Machine-learning estimates, not calculations

Task: estimate the surrogate HSE06 hybrid DFT result for Sc on Be's site next to Ti on Be's site in wurtzite BeO (P63mc) (remark: shallow levels aren't counted).
Answer: (3-/2-) CTL above the VBM 9.16 eV

Task: estimate the ML-estimated HSE06 hybrid DFT result for a nearest-neighbor V_{Si}–V_{N} pair in beta-Si3N4 (P63/m, hexagonal) (remark: shallow levels aren't counted).
Answer: (5-/3-) CTL above the VBM 5.75 eV

Task: estimate the ML-predicted HSE06 hybrid DFT result for a nearest-neighbor Mn_{Al}–Ga_{Al} pair in alpha-Al2O3 (remark: shallow levels aren't counted).
Answer: (0/1+) CTL above the VBM 2.21 eV

Task: estimate the ML-predicted HSE06 hybrid DFT result for Te on Zn's site next to Zr on Zn's site in ZnTe (F-43m) (remark: shallow levels aren't counted).
Answer: (1+/2+) CTL above the VBM 1.02 eV

Task: estimate the ML-HSE06 hybrid DFT result for a pair made of vanadium at the Si position and vanadium at the C position in 3C-SiC (remark: shallow levels aren't counted).
Answer: (2+/3+) CTL above the VBM 0.04 eV

Q: What does estimated HSE06 hybrid DFT give for interstitial Be next to interstitial C in zinc-blende SiGe (F-43m) (an ordered alloy) (remark: shallow levels aren't counted)?
A: The (0/1+) CTL above the VBM is 0.07 eV.

Task: estimate the estimated HSE06 hybrid DFT result for Se on O's site next to interstitial Fe in HfO2 (Pca21) (remark: shallow levels aren't counted).
Answer: (2-/0) CTL above the VBM 5.32 eV

Task: estimate the estimated HSE06 hybrid DFT result for a nearest-neighbor Fe_{i}–Si_{Hf} pair in HfZrO4 (Pc, monoclinic) (ordered arrangement of the alloy atoms) (remark: shallow levels aren't counted).
Answer: (0/1+) CTL above the VBM 3.77 eV

Task: estimate the surrogate HSE06 hybrid DFT result for a nearest-neighbor Cr_{i}–Mo_{Si} pair in sinoite (Si2N2O) (remark: shallow levels aren't counted).
Answer: (2-/1-) CTL above the VBM 6.06 eV

Task: estimate the ML-predicted HSE06 hybrid DFT result for a nearest-neighbor O_{i}–B_{Si} pair in α-quartz SiO2 (remark: shallow levels aren't counted).
Answer: (3-/1-) CTL above the VBM 5.49 eV

Q: What does ML-estimated HSE06 hybrid DFT give for a nearest-neighbor N_{i}–Si_{F} pair in CaF2 (Fm-3m, cubic) (remark: shallow levels aren't counted)?
A: The (4+/6+) CTL above the VBM is 1.35 eV.

Task: estimate the ML-HSE06 hybrid DFT result for a nearest-neighbor Sb_{Sn}–Ca_{Sn} pair in cassiterite (SnO2) (remark: shallow levels aren't counted).
Answer: (1-/0) CTL above the VBM 0.88 eV

Task: estimate the ML-HSE06 hybrid DFT result for a nearest-neighbor Se_{N}–Lu_{Al} pair in w-AlN (remark: shallow levels aren't counted).
Answer: (1+/3+) CTL above the VBM 0.38 eV

Q: What does surrogate HSE06 hybrid DFT give for a nearest-neighbor V_{Te}–Y_{Cd} pair in sphalerite-type CdTe (remark: shallow levels aren't counted)?
A: The (1-/0) CTL above the VBM is 1.51 eV.

Q: What does surrogate HSE06 hybrid DFT give for Cl on O's site next to Ga on O's site in monoclinic ZrO2 (P21/c) (remark: shallow levels aren't counted)?
A: The (2-/1-) CTL above the VBM is 4.95 eV.

Q: What does surrogate HSE06 hybrid DFT give for a nearest-neighbor Si_{P}–Nb_{In} pair in ZB InP (remark: shallow levels aren't counted)?
A: The (0/1+) CTL above the VBM is 1.11 eV.

Task: estimate the ML-predicted HSE06 hybrid DFT result for Li on Mo's site next to interstitial S in 2H-MoS2 (P63/mmc) (remark: shallow levels aren't counted).
Answer: (0/1+) CTL above the VBM 0.37 eV

Q: What does ML-predicted HSE06 hybrid DFT give for a nearest-neighbor Ta_{Ce}–Ga_{Ce} pair in ceria (CeO2) (remark: shallow levels aren't counted)?
A: The (2-/1-) CTL above the VBM is 3.37 eV.

Task: estimate the ML-estimated HSE06 hybrid DFT result for a nearest-neighbor W_{Si}–F_{O} pair in zircon-type HfSiO4 (remark: shallow levels aren't counted).
Answer: (4-/3-) CTL above the VBM 7.15 eV

Q: What does surrogate HSE06 hybrid DFT give for Hf on Sr's site next to P on O's site in tetragonal SrTiO3 (I4/mcm) (remark: shallow levels aren't counted)?
A: The (3+/5+) CTL above the VBM is 1.88 eV.

Task: estimate the surrogate HSE06 hybrid DFT result for a nearest-neighbor Mn_{i}–Zn_{Y} pair in cubic Y2O3 (remark: shallow levels aren't counted).
Answer: (1+/2+) CTL above the VBM 2.11 eV

Task: estimate the estimated HSE06 hybrid DFT result for a nearest-neighbor Ti_{In}–Ga_{O} pair in bixbyite In2O3 (Ia-3, cubic) (remark: shallow levels aren't counted).
Answer: (1+/2+) CTL above the VBM 1.8 eV

Q: What does estimated HSE06 hybrid DFT give for a nearest-neighbor C_{i}–As_{Zr} pair in zircon-type ZrSiO4 (remark: shallow levels aren't counted)?
A: The (1-/0) CTL above the VBM is 3.99 eV.

Task: estimate the ML-predicted HSE06 hybrid DFT result for a nearest-neighbor C_{i}–Sn_{Ga} pair in wurtzite GaN (remark: shallow levels aren't counted).
Answer: (1-/0) CTL above the VBM 3.2 eV